Surrogate-model predictions

R-3m NiBr2(0001) on P63mc CdSe(10-10) | ML-estimated r2SCAN+rVV10 | work of separation: 0.21 J/m²
Ag3Sn(001) (Pmmn) on an AgCu2PS4(110) (Pmn2_1) substrate | ML-estimated r2SCAN+rVV10 (remark: this method failed a lab check: work of separation) | work of separation: 0.64 J/m²
HfSi(001) (Pnma) on a NiTe2(0001) (P-3m1) substrate | ML-estimated r2SCAN+rVV10 | work of separation: 1.55 J/m²
HgCdO2(11-1) (C2/m) on a C(110) (Fd-3m) substrate | ML-estimated r2SCAN+rVV10 | work of separation: 1.76 J/m²
Fd-3m YIr2(100) on Pm-3n Nb3Au(111) | ML-estimated r2SCAN+rVV10 | work of separation: 4.55 J/m²
ThNi2(10-10) (P6/mmm) on a TiO2(101) (I4_1/amd) substrate | ML-estimated r2SCAN+rVV10 (remark: this method failed a lab check: work of separation) | work of separation: 1.89 J/m²
P63/mmc C(0001) on Pm-3m LaZn(110) | ML-estimated r2SCAN+rVV10 | work of separation: 0.94 J/m²
Im-3m Nb(110) on P4/mmm K2PtCl4(001) | ML-estimated r2SCAN+rVV10 (remark: this method failed a lab check: work of separation) | work of separation: 0.21 J/m²
CaWO4(001) (I4_1/a) on a C(110) (Fd-3m) substrate | ML-estimated r2SCAN+rVV10 | work of separation: 1.26 J/m²
HfIr3(111) (Pm-3m) on a Ti8C5(0001) (R-3m) substrate | ML-estimated r2SCAN+rVV10 | work of separation: 5.61 J/m²
AcH2(110) (Fm-3m) on a SrMg(110) (Pm-3m) substrate | ML-estimated r2SCAN+rVV10 | work of separation: 1.2 J/m²
SrRuO3(010) (Pnma) on a SrPo(100) (Fm-3m) substrate | ML-estimated r2SCAN+rVV10 (remark: this method failed a lab check: work of separation) | work of separation: 1.24 J/m²